Values estimated by a neural network for real and hypothetical materials (not simulated directly)

Calculations on As on Al's site in Al2AsN (P-4m2) with ML-HSE06 (remark: further charges may be stable) yield a (0/+1) level relative to the valence band maximum of 0.84 eV.

Calculations on a F-on-S substitution in cubic HgS$_{2}$ (Pa$\bar{3}$) with ML-HSE06 (remark: further charges may be stable) yield a (0/+1) level relative to the valence band maximum of 0.17 eV.